Estimates from a network trained on simulations for materials that may not exist.

[ML-r²SCAN+rVV10] SnCdBa2O5 (Cmc21): elastic constant (C33) = 74 GPa
[ML-DFT-r2SCAN] Pd2MgLa3 (P4/mmm): permittivity at 633 nm (ε2) = 16.6
[ML-r²SCAN shifted to the HSE06 gap] MoMgCa2S6 (C2/m): refractive index at 589 nm = 3.48
[ML-r²SCAN+rVV10] Ti3Te4Mo3W2S12 (Cc), at 300 K: lattice thermal conductivity = 17.5 W/(m K)
[ML-r²SCAN+rVV10] Ag2As4H12SO4 (P-421c): gap slope with pressure = -50 meV/GPa
[ML-DFT-r2SCAN] Pd15Y4Sb (P4/mmm): elastic constant (C13) = 113 GPa
[ML-r²SCAN+rVV10] Hf3La30B9Te10 (C2/m): absorption of a small sphere in water (700 to 1350 nm) = 7.00 μm²/μm³
[ML-r²SCAN+U shifted to the HSE06 gap] CrCu2O5 (C2/m): refractive index at long wavelengths = 2.34